Estimated by a model fitted to DFT

| Crystal | Functional | Remark | Result |
|---|---|---|---|
| Im3̄m Mo(110) deposited on P6₃/mmc ZrNi₃(0001) | ML-predicted r2SCAN+rVV10 | - | separation work 4.44 J/m2 |
| Fm-3m LaMg3(110) on Pca21 ZrO2(110) | ML-predicted r2SCAN+rVV10 | this method failed a lab check: work of separation | separation work 1.92 J/m2 |
| Cmcm Ta₃N₅(001) deposited on Pnma Ca₂Sn(100) | ML-predicted r2SCAN+rVV10 | - | separation work 1.79 J/m2 |
| Fm3̄m LaSe(100) deposited on Pnma MoO₃(100) | ML-predicted r2SCAN+rVV10 | this method failed a lab check: work of separation | separation work 2.7 J/m2 |
| P63/mmc Re(0001) on Pnma PdGe(101) | ML-predicted r2SCAN+rVV10 | - | separation work 3.58 J/m2 |
| Fd3̄m LaNi₂(100) deposited on Fm3̄m PrH₂(110) | ML-predicted r2SCAN+rVV10 | - | separation work 1.68 J/m2 |
| Fm3̄m Co₂FeAl(100) deposited on Pnma BaH₂(100) | ML-predicted r2SCAN+rVV10 | this method failed a lab check: work of separation | separation work 1.79 J/m2 |
| Au(001) on α-cristobalite-type SiO₂(001) | ML-predicted r2SCAN+rVV10 | this method failed a lab check: a work of adhesion's change between two substrates | ideal work of separation (W_sep) 1.21 J/m2 |
| P3̄m1 TiTe₂(0001) deposited on Fm3̄m Rh(110) | ML-predicted r2SCAN+rVV10 | - | separation work 1.86 J/m2 |
| Pm3̄m LaZn(111) deposited on Pnma YAlO₃(110) | ML-predicted r2SCAN+rVV10 | this method failed a lab check: work of separation | separation work 1.62 J/m2 |
| Pm3̄m YbHg(110) deposited on Pnnm RuSb₂(010) | ML-predicted r2SCAN+rVV10 | this method failed a lab check: work of separation | separation work 1.73 J/m2 |
| Fm-3m TiN(100) on Fm-3m Au(111) | ML-predicted r2SCAN+rVV10 | - | separation work 1.56 J/m2 |
| Pm3̄m HoHg(110) deposited on P4₂/mnm MgH₂(110) | ML-predicted r2SCAN+rVV10 | this method failed a lab check: work of separation | separation work 1.32 J/m2 |
| I4/mmm PbF₄(001) deposited on P4₂/mnm GeO₂(100) | ML-predicted r2SCAN+rVV10 | - | separation work 0.64 J/m2 |
| F4̄3m ErAuSn(110) deposited on Ia3̄ AgSbF₆(110) | ML-predicted r2SCAN+rVV10 | - | separation work 2.87 J/m2 |
| P6₃/mmc Ti(0001) deposited on R3̄ ZnTiO₃(101̄4) | ML-predicted r2SCAN+rVV10 | this method failed a lab check: work of separation | separation work 3.47 J/m2 |
| I4/mmm NbPd3(101) on C2/m ZnV2O6(201) | ML-predicted r2SCAN+rVV10 | this method failed a lab check: work of separation | separation work 3.09 J/m2 |
| Al(111) on Y-terminated YB₂(0001) | ML-predicted r2SCAN+rVV10 | this method has passed no lab check, and failed one on pairs that react | ideal work of separation (W_sep) 2.4 J/m2 |
| P6₃/mmc NiSb(0001) deposited on C2/m Ni₃Sn₄(201̄) | ML-predicted r2SCAN+rVV10 | - | separation work 2.91 J/m2 |
| P4₂/nmc HgI₂(001) deposited on F4̄3m ScPtSb(100) | ML-predicted r2SCAN+rVV10 | - | separation work 1.17 J/m2 |
| Pm-3m YMg(100) on P63/mmc Ru(0001) | ML-predicted r2SCAN+rVV10 | - | separation work 3.49 J/m2 |
| Pnma ZrGe(010) deposited on Pm3̄m RuAl(110) | ML-predicted r2SCAN+rVV10 | - | separation work 3.72 J/m2 |
| Pm-3m MgPd(111) on Pm-3m TiIr3(110) | ML-predicted r2SCAN+rVV10 | - | separation work 3.92 J/m2 |
| P4₂/mnm SnO₂(110) deposited on F4̄3m ErAuSn(110) | ML-predicted r2SCAN+rVV10 | - | separation work 2.25 J/m2 |
| Rh(001) on BaO-ended BaTiO3(001) (cubic perovskite structure) | ML-predicted r2SCAN+rVV10 | this method failed a lab check: a work of adhesion's change between two substrates | ideal work of separation (W_sep) 0.89 J/m2 |
| Cmcm Y₃Ge₄(001) deposited on Pmc2₁ AlGaN₂(100) [wurtzite (11-20)] | ML-predicted r2SCAN+rVV10 | this method failed a lab check: work of separation | separation work 2 J/m2 |
| Pa3̄ PdSb₂(110) deposited on I4₁/amd ScVO₄(101) | ML-predicted r2SCAN+rVV10 | this method failed a lab check: work of separation | separation work 0.73 J/m2 |
| C2/m Ni₃Sn₄(100) deposited on Fm3̄m DyH₂(111) | ML-predicted r2SCAN+rVV10 | - | separation work 2.12 J/m2 |
| P4̄3m Cu₃VS₄(110) deposited on R3̄c NdAlO₃(112̄0) | ML-predicted r2SCAN+rVV10 | - | separation work 0.96 J/m2 |
| Pm3̄m ScAl₃(110) deposited on I4₁/amd YSi₂(001) | ML-predicted r2SCAN+rVV10 | - | separation work 2.49 J/m2 |
| Pm3̄m Fe₄N(100) deposited on Im3̄m Nb(110) | ML-predicted r2SCAN+rVV10 | - | separation work 4.65 J/m2 |
| V(110) on Ta₂O₅(110) | ML-predicted r2SCAN+rVV10 | this method failed a lab check: a work of adhesion's change between two substrates | ideal work of separation (W_sep) 2.49 J/m2 |